Rough figures, taken from calculations and perturbed at random.

Our approximate PBE0 estimate of the transition level ε(−5/−6) measured from the VBM for Sr on Hf's site next to Ta on Hf's site in HfO2 (Pca21) (remark: some electrons of Sr_Hf–Ta_Hf(-5) may be the host's own; Sr_Hf–Ta_Hf(-5) may not be converged; some electrons of Sr_Hf–Ta_Hf(-6) may be the host's own; Sr_Hf–Ta_Hf(-6) may not be converged) is 6.4 eV.
The approximate DFT-HSE06 prediction for the transition level ε(−1/−3) measured from the VBM of Ga on Mg's site next to a vacancy of Mg in MgO (Fm-3m) is about 6.1 eV.
For the fluorine–fluorine complex (FO–FO) in zircon-type ZrSiO₄ (remark: the host may rearrange around F_O–F_O(-1)), approximate DFT-HSE06 gives the transition level ε(−1/−2) measured from the VBM as 6.6 eV.
We consider O on N's site in BN (F-43m), for which the approximate DFT-r2SCAN transition level ε(+1/−1) measured from the VBM is about 4.74 eV.
In the case of the magnesium–vacancy complex (MgB–VB) in h-BN (remark: Mg_B–v_B(0) can rearrange into a lower defect; Mg_B–v_B(0) has rearranged away from the named sites; Mg_B–v_B(-1) has rearranged away from the named sites; Mg_B–v_B can rearrange into a lower defect), the transition level ε(0/−1) measured from the VBM from approximate PBE0 is about 2.47 eV.
Property: transition level ε(0/−1) measured from the VBM; system: the lanthanum–nitrogen complex (LaHf–NO) in hafnon (HfSiO₄); approximate DFT-r2SCAN value: about 1.75 eV.
In approximate DFT-HSE06, the transition level ε(0/−1) measured from the VBM associated with the fluorine–vacancy complex (FO–VO) in monoclinic ZrO₂ is about 5.23 eV.
Turning to the aluminum–hydrogen complex (Al_Y–Hᵢ) in cubic Y₂O₃ (Ia3̄, cubic), the approximate PBE0 transition level ε(+1/−1) measured from the VBM amounts to about 3.97 eV.
In this work, the transition level ε(0/−2) measured from the VBM for the fluorine–nitrogen complex (FO–NO) in α-Al₂O₃ at the approximate DFT-HSE06 level is 8.05 eV.
At the approximate PBE0 level, the transition level ε(+3/+2) measured from the VBM for an oxygen–zirconium divacancy (VO–VZr) in zircon-type ZrSiO₄ (remark: the host may rearrange around v_O–v_Zr(+3); v_O–v_Zr(+3) may not be converged; the host may rearrange around v_O–v_Zr(+2); v_O–v_Zr(+2) may not be converged) is about 1.02 eV.
Approximate DFT-HSE06 predicts the transition level ε(+1/−1) measured from the VBM for the iodine–vacancy complex (ITe–VCd) in zinc blende CdTe to be -0.16 eV.
With the approximate DFT-HSE06 functional, the transition level ε(+7/+5) measured from the VBM for N on O's site next to W on In's site in InGaZnO4 (P2/m, an ordered alloy) (remark: N_O–W_In(+7) has rearranged away from the named sites; N_O–W_In(+7) may not be converged; N_O–W_In(+5) is lower with its parts further apart; the host may rearrange around N_O–W_In(+5); N_O–W_In(+5) may not be converged) works out to about 0.39 eV.
Note that the approximate DFT-HSE06 transition level ε(+2/+1) measured from the VBM for the scandium–yttrium complex (ScHf–YHf) in ordered Hf₀.₅Zr₀.₅O₂ (Pc, monoclinic, ordered alloy structure) (remark: the host may rearrange around Sc_Hf–Y_Hf(+2); the host may rearrange around Sc_Hf–Y_Hf(+1)) is about 0.69 eV.
The transition level ε(0/−1) measured from the VBM that approximate DFT-r2SCAN assigns to the beryllium–carbon complex (BeB–CN) in BN (F4̄3m, cubic) is 0.7 eV.
Note on the boron–vacancy complex (BGa–VGa) in wurtzite GaN (remark: B_Ga–v_Ga can rearrange into a lower defect): transition level ε(+1/0) measured from the VBM with approximate DFT-r2SCAN is -0.1 eV.
In approximate DFT-HSE06, the transition level ε(0/−1) measured from the VBM associated with a beryllium divacancy (VBe–VBe) in wurtzite BeO (remark: v_Be–v_Be can rearrange into a lower defect) is about 2.02 eV.
Applied to Si on Zr's site next to Y on Zr's site in monoclinic ZrO2 (P21/c), approximate PBE0 gives the transition level ε(0/−1) measured from the VBM as 1.23 eV.
